These calculated values have been blurred a little, so none is exact

Calculations on tin substituting for hafnium next to a nitrogen interstitial defect in monoclinic hafnium oxide [P2_1/c, #14] with approximate HSE06 (remark: N_i can rearrange into a lower defect) yield a binding energy (positive if they attract) (Sn_Hf(0) + N_i(+2) → Sn_Hf–N_i(+2)) of 0.1 eV.

With approximate HSE06, we obtain for a carbon-on-silicon antisite defect next to nitrogen substituting for carbon in 4H-silicon carbide [P6_3mc, #186] a binding energy (positive if they attract) (C_Si(0) + N_C(+1) + e⁻ → C_Si–N_C(0)) of 1.63 eV.